Estimates for ideal, clean interfaces

According to ML-r2SCAN+rVV10, cubic MgPd(111) covered by orthorhombic Ag3Sn(001) has a work of separation per unit area of 2.39 J m⁻².